AgAsSeO6 in R3, No. 146, point defect Sr(Ag) / ML-DD-RSH-CAM (remark: further charges may be stable) / ε(+/0) − Ev: 2.71 eV
LiRhO2 (10-14)/BaMg2Sb2 (0001) junction, lattice match 2 / ML-r2SCAN+rVV10 with HSE06 band edges / valence band offset Ev(LiRhO2) − Ev(BaMg2Sb2): -1.15 eV
MoTe2 monolayer/Bi (0001) / ML-r2SCAN+rVV10 with HSE06 band edges (remark: this method failed a lab check) / n-type Schottky barrier height: 0.30 eV
Er3Tl9Pb2Br16 in P21/m, No. 11 / ML-DFT-HSE06 (remark: 4f levels left out) / estimated bandgap: 2.68 eV
V6TiIr in P4/mmm, No. 123 / ML-DFT-r2SCAN / bulk modulus K: 195 GPa
(101)-oriented Cs2CaTe2 surface in Ibam, No. 72 / ML-DFT-r2SCAN / ionisation energy: 3.83 eV
ordered Ba0.75Sr1.25PAu in R3m, No. 160, point defect Co(Au), in the growth regime where the defect forms most readily / ML-r2SCAN with HSE06 band edges (remark: further charges may be stable) / defect formation energy at mid-gap: 1.28 eV
MgCdSn2P4 in I-4, (100) surface / an ML model of the study of adsorption in HSE06+D4 (starting from r2SCAN's structures) / E_ads(H) from HSE06+D4: -0.43 eV
InBi/InP (001) interface / ML-DFT-r2SCAN / interfacial energy per unit area (γ_int): 0.47 J/m2
BaAcScZrO6 in P1, No. 1 / ML-DFT-r2SCAN / static εr: 35.2
Ca2IrSi2 in C2/m, No. 12 / ML-DFT-r2SCAN / Drude plasma energy ħΩ_p: 2.86 eV
HfW2 on Cd2SeTe(110) / ML-DFT-r2SCAN / interfacial energy per unit area (γ_int): 0.91 J/m2
Li6CeO5 in I4mm / ML-DFT-HSE06 / estimated bandgap: 4.26 eV
AlAsSb (Sb fraction 0.25)/InGaAs (In fraction 0.375) heterojunction, pseudomorphic on AlAs0.75Sb0.25(001) / ML-HSE06 + spin-orbit coupling (remark: this method failed a lab check) / conduction band offset Ec(In0.375Ga0.625As) − Ec(AlAs0.75Sb0.25): -0.64 eV
TaNi6Be in Fm-3m, No. 225 / ML-DFT-r2SCAN / estimated bandgap: 0.00 eV
La2SiC in P-3m1 / ML-DFT-r2SCAN / estimated bandgap: 0.00 eV
amorphous Te73Al17Ba10 oxide / ML-r2SCAN+rVV10 (remark: a learned potential made the glass) / density: 5.19 g/cc
InAlAs (In fraction 0.9375)/InAlAs (In fraction 0.5625) heterojunction, pseudomorphic on InP(001) / ML-HSE06 + spin-orbit coupling (remark: this method failed a lab check) / valence band offset Ev(In0.9375Al0.0625As) − Ev(In0.5625Al0.4375As): 0.32 eV
(110)-oriented BaPdMn surface in P213, No. 198 / ML-RPBE / E_ads of OH (RPBE): -1.58 eV
a-Si0.79Al0.09Ti0.08La0.04O1.935 / ML-DFT-r2SCAN (remark: a learned potential made the glass) / formation energy per atom (ΔEf): -2.98 eV/atom
NaTbS2 in Fd-3m, P on S's site / ML-r2SCAN+rVV10 with HSE06 band edges (remark: further charges may be stable; 4f levels left out) / ε(0/−) − Ev: 1.24 eV
RaMg2Hf2O7 in I4/mmm, No. 139 / ML-DFT-r2SCAN / effective mass (holes): 1.93 m_e
Zr12O23 in P1, No. 1 / ML-DFT-r2SCAN (remark: without LO-TO splitting) / highest optical phonon frequency at Γ: 737 cm⁻¹
Ba6FeN5 in P63/mcm, No. 193 / ML-DFT-r2SCAN / shear modulus of elasticity: 17.7 GPa
BaWO4 (001)/ZnO (11-20) junction / ML-r2SCAN+rVV10 with HSE06 band edges / valence band offset Ev(BaWO4) − Ev(ZnO): -1.24 eV
BiRuSe in P21/c, F on Se's site / ML-DFT-HSE06 (remark: further charges may be stable) / ε(+/0) − Ev: 0.46 eV
CoAs (cobalt arsenide) in P63/mmc, No. 194, (10-10) face / ML-DFT-r2SCAN / E_ads(H) from r2SCAN: -0.27 eV
(010)-oriented HfZrIr surface in Fmmm, No. 69 / ML-DFT-PBEsol / vacuum work function: 3.73 eV
Ti3AgGe2 in C2/m / ML-DFT-r2SCAN / Drude plasma energy ħΩ_p: 2.09 eV
monoclinic Sr2CdWO6 / ML-r2SCAN+rVV10 / average electron effective mass: 2.12 m_e
La6AuTe2 in P-62m, No. 189 / ML-r2SCAN+rVV10 / bulk modulus K: 51.4 GPa
C42H22N8O2 in C2 / ML-r2SCAN+rVV10 / average electron effective mass: 5.2 m_e